# A fitted model's guesses for possibly hypothetical materials (not first-principles results)

[ML-r2SCAN with HSE06 band edges] VAu2/InAlP2(001) interface (remark: this method failed a lab check): E_c − E_F at the interface = 1.20 eV
[ML-r2SCAN with HSE06 band edges] HfOs/AlN(10-10) interface (remark: this method failed a lab check): E_c − E_F at the interface = 2.50 eV
[ML-r2SCAN with HSE06 band edges] ZrGa2/CdZnTe2(110) interface (remark: this method failed a lab check): E_c − E_F at the interface = 0.54 eV
[ML-r2SCAN with HSE06 band edges] Ti2Ga3/diamond(001) interface (remark: this method failed a lab check): E_c − E_F at the interface = 3.82 eV